# Machine-learning estimates

Calculations on β-Al0.5Ga1.5O3/β-Al0.75In0.25GaO3 on β-Al0.25In0.25Ga1.5O3(010) with an ML model of a dielectric-dependent hybrid + SOC (remark: this method failed a lab check) yield a conduction band offset Ec(β-Al0.75In0.25GaO3) − Ec(β-Al0.5Ga1.5O3) of 0.07 eV. With an ML model of a dielectric-dependent hybrid + SOC, we obtain for the interface of K0.5Na0.5SbO3 with PbSn0.25Ti0.75O3 on PrScO3(001) (remark: this method failed a lab check) a conduction band offset Ec(PbSn0.25Ti0.75O3) − Ec(K0.5Na0.5SbO3) of 1.94 eV.